Estimates, from a fitted model

For each compound: ML-estimated formation enthalpy [eV/atom]; ML-estimated modulus of compression [GPa]; ML-estimated Debye temperature θ_D [kelvins]; ML-estimated thermal conductivity κ [W/m·K]; ML-estimated modulus of elasticity [GPa]
intermetallic Li0.8In1.2: -0.26 39.8 219 38.0 46
SmGaO3: -3.09 185 513 6.1 230
GaB4 (gallium boride) (Pnma, #62): -0.01 160 804 24.7 280
Ca3HgBr2Cl6: -2.15 21.1 174 0.76 24
intermetallic DyTi: -0.02 59 225 13.0 71
BaBi6Te10 (barium bismuth telluride) (R-3m, #166): -0.36 36.1 156 0.97 48
Ag3SbF6: -1.61 35.3 152 0.409 21
ZnLiF3 (zinc lithium fluoride): -2.86 79 464 3.65 100